Surrogate-model predictions

{"compound": "In (110) deposited on Ni3Ge (110)", "method": "surrogate r2SCAN+rVV10", "work per unit area to separate the interface into two free surfaces [J m⁻²]": 3.3}
{"compound": "ZrB12 (100) deposited on Cr5B3 (001)", "method": "surrogate r2SCAN+rVV10", "work per unit area to separate the interface into two free surfaces [J m⁻²]": 6.2}
{"compound": "Immm Na2PtO2(011) on P21/m V2O5(001)", "method": "surrogate r2SCAN+rVV10", "work per unit area to separate the interface into two free surfaces [J m⁻²]": 1}
{"compound": "PrPt2 (100) deposited on NaMgF3 (010)", "method": "surrogate r2SCAN+rVV10", "remark": "this method failed a lab check: work of separation", "work per unit area to separate the interface into two free surfaces [J m⁻²]": 0.9}